A fitted model's guesses (not calculations).

crystal; space group; theory; predicted energy gap [eV]
RbICl8; P4/nmm, no. 129; ML-DFT (r2SCAN); 1.99